Estimates for ideal, clean interfaces

| formula | method | remark | work of separation [J/m²] |
|---|---|---|---|
| MoP(0001)/Ni2Si(101) | ML-r2SCAN+rVV10 | - | 4.8 |
| Na(110)/LuPd(111) | ML-r2SCAN+rVV10 | - | 1.1 |
| K2PtS2(001)/K2PdCl4(001) | ML-r2SCAN+rVV10 | - | 0.8 |
| Gd2BiO2(001)/Zr5Ge3(10-10) | ML-r2SCAN+rVV10 | - | 2.7 |
| Ti(0001) coating on anatase-structured TiO2(001) | ML-r2SCAN+rVV10 | this method failed a lab check: a work of adhesion's change between two substrates | 3.3 |
| RhSi(100)/NbGa3(101) | ML-r2SCAN+rVV10 | - | 2.8 |
| Pb(001) coating on Li2SiO3(100) | ML-r2SCAN+rVV10 | this method failed a lab check: a work of adhesion's change between two substrates | 0.3 |
| Ni2In3(01-11)/BaNiF6(11-20) | ML-r2SCAN+rVV10 | this method failed a lab check: work of separation | 1.9 |